MnB6 (Pm-3m)
functional: ML-r2SCAN
remark: without LO-TO splitting
ω_max(Γ): 1236 cm⁻¹

LiBa4IrTe2O12 (P4/mmm)
functional: ML-r2SCAN+U
remark: without LO-TO splitting
ω_max(Γ): 738 cm⁻¹

X1-lanthanum monosilicate
functional: ML-r2SCAN
remark: without LO-TO splitting
ω_max(Γ): 981 cm⁻¹

Mg2Sb2Te2Se5S (P1)
functional: ML-r2SCAN+rVV10
remark: without LO-TO splitting
ω_max(Γ): 318 cm⁻¹

Fr2Mg3Sb2TeP4 (P21)
functional: ML-r2SCAN+rVV10
remark: without LO-TO splitting
ω_max(Γ): 378 cm⁻¹

MgBi4S7 (Cm)
functional: ML-r2SCAN+rVV10
remark: without LO-TO splitting
ω_max(Γ): 325 cm⁻¹

divanadium pentoxide (Pmmn)
functional: ML-r2SCAN+U
remark: without LO-TO splitting
ω_max(Γ): 1068 cm⁻¹

CTi2GeO8 (C2)
functional: ML-r2SCAN
remark: without LO-TO splitting
ω_max(Γ): 1532 cm⁻¹

SrCa2AsN (P4/mmm)
functional: ML-r2SCAN
remark: without LO-TO splitting
ω_max(Γ): 361 cm⁻¹

SnGeSe2 (Pm)
functional: ML-r2SCAN+rVV10
remark: without LO-TO splitting
ω_max(Γ): 190 cm⁻¹

CaLaFeTiO6 (Pc)
functional: ML-r2SCAN+U
remark: without LO-TO splitting
ω_max(Γ): 753 cm⁻¹

Ba2NiUO6 (Fm-3m)
functional: ML-r2SCAN+U
remark: without LO-TO splitting
ω_max(Γ): 745 cm⁻¹

CuCdCr4Se8 (F-43m)
functional: ML-r2SCAN
remark: without LO-TO splitting
ω_max(Γ): 278 cm⁻¹

Pd3Cl8 (P-3m1)
functional: ML-r2SCAN+rVV10
remark: without LO-TO splitting
ω_max(Γ): 346 cm⁻¹

SCOC (I4/mmm)
functional: ML-r2SCAN+rVV10
remark: without LO-TO splitting
ω_max(Γ): 514 cm⁻¹

CaMn2P2 (P3221)
functional: ML-r2SCAN
remark: without LO-TO splitting
ω_max(Γ): 354 cm⁻¹

AgMn2InS4 (I-42m)
functional: ML-r2SCAN
remark: without LO-TO splitting
ω_max(Γ): 317 cm⁻¹

Si2SnPtO8 (P2/c)
functional: ML-r2SCAN0
remark: without LO-TO splitting
ω_max(Γ): 1066 cm⁻¹

ilmenite-type sodium manganese trichloride
functional: ML-r2SCAN+U
remark: without LO-TO splitting
ω_max(Γ): 258 cm⁻¹

Sr3PbNiO6 (R-3c)
functional: ML-r2SCAN+U
remark: without LO-TO splitting
ω_max(Γ): 543 cm⁻¹

BaGe3S4 (Pm)
functional: ML-r2SCAN
remark: without LO-TO splitting
ω_max(Γ): 360 cm⁻¹

MoC (P-6m2)
functional: ML-r2SCAN
remark: without LO-TO splitting
ω_max(Γ): 601 cm⁻¹

K2La2ZrO6 (Cmcm)
functional: ML-r2SCANh
remark: without LO-TO splitting
ω_max(Γ): 663 cm⁻¹

BaMnSbF (P4/nmm)
functional: ML-r2SCAN
remark: without LO-TO splitting
ω_max(Γ): 245 cm⁻¹

Sr3Ta6O6N8 (P-3)
functional: ML-r2SCAN
remark: without LO-TO splitting
ω_max(Γ): 945 cm⁻¹

Tl2HgVSe4 (I-42m)
functional: ML-r2SCAN+rVV10
remark: without LO-TO splitting
ω_max(Γ): 346 cm⁻¹

Li4WO5 (I4)
functional: ML-r2SCAN
remark: without LO-TO splitting
ω_max(Γ): 814 cm⁻¹

Y6Nb2ReO15 (P4_2/mnm)
functional: ML-r2SCAN+U
remark: without LO-TO splitting
ω_max(Γ): 771 cm⁻¹

Sr2Ca(BO3)2 (C2/m)
functional: ML-r2SCAN
remark: without LO-TO splitting
ω_max(Γ): 1263 cm⁻¹

Gd3Lu5O12 (R-3)
functional: ML-r2SCAN
remark: without LO-TO splitting
ω_max(Γ): 616 cm⁻¹

InGeS3 (P-31m)
functional: ML-r2SCAN
remark: without LO-TO splitting
ω_max(Γ): 401 cm⁻¹

Rh2Al2Bi (I4/mmm)
functional: ML-r2SCAN
remark: without LO-TO splitting
ω_max(Γ): 347 cm⁻¹